Surrogate-model predictions

compound, space group, system, method, remark, result
2H-AlN, -, nearest-neighbor I_{N}–S_{N} pair, ML-HSE06 hybrid DFT, shallow levels aren't counted, transition level above valence band (+1/0) 5.17 eV
monoclinic HfO2, No. 14, nearest-neighbor B_{Hf}–Hf_{i} pair, ML-HSE06 hybrid DFT, shallow levels aren't counted, transition level above valence band (+2/+1) 3.7 eV